Rough figures, taken from calculations and perturbed at random

According to approximate HSE06 hybrid DFT, the O-Li pair ($\mathrm{O_{N}}$–$\mathrm{Li_{Al}}$) in AlN has a pair binding energy for $\mathrm{Li_{Al}}^{1-}$ + $\mathrm{O_{N}}^{1+}$ -> ($\mathrm{Li_{Al}}$-$\mathrm{O_{N}}$)$^{0}$ (positive if bound) of 1.64 eV.
At the approximate HSE06 hybrid DFT level, the Ti-P pair ($\mathrm{Ti_{Mo}}$–$\mathrm{P_{S}}$) in molybdenite (MoS$_2$) (space group P6$_3$/mmc, No. 194) shows a pair binding energy for E$_F$ at the VBM (positive if bound) of -0.52 eV.
At the approximate HSE06 hybrid DFT level, the H-Al pair ($\mathrm{H_{i}}$–$\mathrm{Al_{Ge}}$) in α-quartz GeO$_2$ (space group P3$_1$21, No. 152) shows a pair binding energy for neutral pair from neutral constituents (positive if bound) of 5.17 eV.
At the approximate HSE06 hybrid DFT level, the Se-Ga pair ($\mathrm{Se_{Si}}$–$\mathrm{Ga_{Si}}$) in Si shows a pair binding energy for E$_F$ at the VBM (positive if bound) of 1.33 eV.
According to approximate HSE06 hybrid DFT, the Na-N pair ($\mathrm{Na_{Mg}}$–$\mathrm{N_{O}}$) in MgO has a pair binding energy for $\mathrm{N_{O}}^{3+}$ + $\mathrm{Na_{Mg}}^{0}$ -> ($\mathrm{N_{O}}$-$\mathrm{Na_{Mg}}$)$^{3+}$ (positive if bound) of 2.12 eV.
At the approximate HSE06 hybrid DFT level, Si on La's site next to Sr on La's site in hexagonal La2O3 (space group P-3m1) shows a pair binding energy for $\mathrm{Si_{La}}^{1+}$ + $\mathrm{Sr_{La}}^{0}$ -> ($\mathrm{Si_{La}}$-$\mathrm{Sr_{La}}$)$^{1+}$ (positive if bound) of 0.34 eV.
At the approximate HSE06 hybrid DFT level, the vacancy-Sr pair ($\mathrm{V_{Al}}$–$\mathrm{Sr_{La}}$) in rhombohedral perovskite LaAlO$_3$ (remark: the host may rearrange around Sr_La–v_Al(0)) shows a pair binding energy for neutral pair from neutral constituents (positive if bound) of 1.77 eV.
At the approximate HSE06 hybrid DFT level, B on N's site next to N on B's site in h-BN (space group P63/mmc) shows a pair binding energy for neutral pair from neutral constituents (positive if bound) of 6.91 eV.